Surrogate-model predictions for real and hypothetical materials (not simulated directly).

VOF3 in P41; ML-HSE; electronic permittivity 2.62
BaSr2Pd2 in Cmc21; ML-r2SCAN+rVV10; bulk modulus 27.5 GPa